The numbers that follow are not calculations or measurements: all are machine-learned estimates of what the specified method would give. Some random noise has been added.

Using estimated HSE, we find that the binding energy (positive if they attract) (between neutral defects) for the S_Si–Sn_Si center in Si-I is 1.14 eV.
As for one P atom in place of a host Si atom at the boundary between Si (110) and a film of TiAl (L10) (remark: an idealized interface), the interface segregation energy (referenced to the dopant inside the semiconductor, negative if the best interface site attracts it) with estimated r²SCAN comes out at about -1.0 eV.
In the estimated HSE description of Pt on Si's site next to interstitial Nb in zinc-blende SiGe (F-43m, an ordered alloy), the pairing energy (positive if bound) for neutral defects is 2.0 eV.
This section concerns As on In's site next to interstitial Al in InGaZnO4 (P2/m, an ordered alloy), whose pair binding energy for neutral pair from neutral constituents (energy released on pairing) in estimated HSE is about 2.02 eV.
The predicted binding energy of the complex (neutral pair from neutral constituents, positive means attraction) for B on Si's site next to interstitial Zn in zinc-blende SiGe (F-43m, an ordered alloy), using estimated HSE, is 1.14 eV.
